Machine-learning estimates, not calculations

formula, space group, system, method, result
diamond-cubic C, -, "Be interstitial migration, 2+ charge state", ML-hybrid DFT (HSE06), migration barrier 1.16 eV
3C-SiC, -, "O–vacancy pair moving on the Si sublattice, neutral charge state", surrogate hybrid DFT (HSE06), migration barrier 7.08 eV
diamond cubic Si, Fd-3m, "vanadium (V, which isn't a vacancy) on Si's site next to interstitial Na", estimated hybrid DFT (HSE06), binding energy (positive if they attract) (Fermi level at mid-gap) 0.3 eV
wurtzite ZnO, -, nearest-neighbor La_Zn–Hf_Zn pair, surrogate hybrid DFT (HSE06), binding energy (positive if they attract) (Hf_Zn(+2) + La_Zn(+1) + e⁻ → Hf_Zn–La_Zn(+2)) -0.55 eV